Estimates, from a fitted model

Columns: ML-estimated fundamental gap [eV]; ML-estimated thermal conductivity [W/(m K)]; ML-estimated Debye characteristic temperature [kelvins]; ML-estimated enthalpy of formation [eV/atom]
TlCo2Mo2S5 0.51, 2.66, 250, -0.63
Ca2NBr (calcium nitride bromide) (#166) 3.05, 3.77, 370, -1.66
Ge0.92Sn0.08S (#62) 1.51, 1.25, 260, -0.35
HoSeBr 3.02, 2.28, 170, -2.14
Mn3Fe2C3N8 2.26, 6.7, 470, -0.22
Sr3HfTaN5 2.17, 2.22, 370, -1.46
CrVW2S8 1.13, 11.9, 290, -0.86
Ge0.2Te0.1Pb0.9Se0.8 0.47, 0.463, 160, -0.40
Al4GeC4 2.25, 11.4, 720, -0.15
KTa2BiSe6 (#4) 0.73, 0.64, 150, -0.85
As3IO4 3.03, 2.03, 220, -1.13
Na2ZrTeO6 3.64, 3.73, 580, -2.32
NaInI4O11.52N0.48 3.76, 1.03, 230, -0.71
Rb4Mo5O17 3.65, 1.79, 220, -2.11
Ga0.4Sb1.6Te0.003 0.31, 2.61, 210, -0.07
Rb2NaFeCl6 (#225) 2.22, 1.20, 210, -1.81
Bi3Cu0.05Ni1.95O6 (I4/mmm) 2.31, 2.10, 270, -1.22
GaInSe2.1S0.9 2.28, 1.06, 210, -0.77
In1.97Cu0.03Se2.9 1.60, 1.46, 180, -0.61
K2Dy4Cu4Se9 1.59, 1.16, 220, -1.46
LiFeH3 1.54, 8.0, 620, -0.21
Cs2Si(PSe3)2 2.12, 0.60, 140, -0.72
CsSe2Tb 2.93, 1.58, 200, -1.99
Ag0.8Tl0.2SbS2 1.67, 0.422, 180, -0.27
Cd2Ge0.1Si0.9 0.61, 3.70, 260, 0.02
In2Te2Se 1.12, 0.90, 160, -0.49
ScAgTe2 0.79, 1.00, 180, -0.92
CsTe2SnBr (#221) 1.21, 0.405, 120, -0.86
Lu0.22Pr0.78VO4 3.34, 5.3, 390, -3.14
Li0.92H0.08NbIn0.005O3 3.81, 3.57, 530, -2.75
Cd0.44Zn0.66SnCu1.85Se0.4S3.7 1.35, 2.22, 280, -0.55
Sn0.99Cu0.01S 1.11, 1.45, 220, -0.53